Surrogate-model predictions

When P3̄m1 Ti₂O (0001) on P6₃/mmc AgAlO₂ (112̄0) is calculated with ML-estimated r2SCAN+rVV10 (remark: this method failed a lab check: work of separation), the work of separation is 4.48 J/m².

When P6₃22 Ni₃N (101̄1) on I4/mcm CoSn₂ (100) is calculated with ML-estimated r2SCAN+rVV10, the work of separation is 3.07 J/m².

We ran ML-estimated r2SCAN+rVV10 on Im3̄m W (110) on P2₁2₁2₁ ZnO₂H₂ (001) (remark: this method failed a lab check: work of separation) and found that its work of separation is 1.85 J/m².

When P6₃/mmc Zn (0001) on P4/mcc TaTe₄ (100) is calculated with ML-estimated r2SCAN+rVV10, the work of separation is 0.49 J/m².

We ran ML-estimated r2SCAN+rVV10 on R3̄m Sb (011̄5) on P6/mmm NbAu₂ (101̄0) and found that its work of separation is 2.49 J/m².

When P4₂/mnm CrO₂ (110) on Im3̄ IrAs₃ (110) is calculated with ML-estimated r2SCAN+rVV10 (remark: this method failed a lab check: work of separation), the work of separation is 1.5 J/m².

We ran ML-estimated r2SCAN+rVV10 on P6₃mc MoN (112̄0) on Pm3̄m BaMoO₃ (110) and found that its work of separation is 1.81 J/m².

We ran ML-estimated r2SCAN+rVV10 on Ir(111) on SnO(001) (litharge structure) (remark: this method failed a lab check: a work of adhesion's change between two substrates) and found that its work of separation is 1.91 J/m².

We ran ML-estimated r2SCAN+rVV10 on Cmcm YGe₃ (021) on Fm3̄m Ag (110) and found that its work of separation is 1.75 J/m².

When P4₂/mnm RuO₂ (110) on Ibam Ba₂ZnSb₂ (010) is calculated with ML-estimated r2SCAN+rVV10 (remark: this method failed a lab check: work of separation), the work of separation is 1.55 J/m².

When Fm3̄m Ca (111) on Pm3̄m YPd₃ (111) is calculated with ML-estimated r2SCAN+rVV10, the work of separation is 2.26 J/m².

When R-3m HgIn(10-14) on P4/mmm MnPd(110) is calculated with ML-estimated r2SCAN+rVV10, the work of separation is 2.25 J/m².

We ran ML-estimated r2SCAN+rVV10 on P6₃/mmc Ti₃Al (101̄0) on Cmcm MgTi₂O₅ (001) (remark: this method failed a lab check: work of separation) and found that its work of separation is 3.37 J/m².

We ran ML-estimated r2SCAN+rVV10 on P6₃/mmc Tc (101̄1) on I4/mmm ZrAl₃ (101) and found that its work of separation is 4.32 J/m².

We ran ML-estimated r2SCAN+rVV10 on Fm-3m Al(100) on Immm Nb3B4(101) and found that its work of separation is 3.65 J/m².

When Immm LiC (101) on P2₁/c Ba₂Bi₂O₅ (100) is calculated with ML-estimated r2SCAN+rVV10, the work of separation is 0.48 J/m².